Neural-network predictions for materials that may not exist (not simulated directly):

compound  space group  case  theory  ionization energy [eV]
triclinic ZrZn3Si8AgO22 (100) surface  P-1  from the bulk band edges  ML-HSE06 hybrid DFT  8.2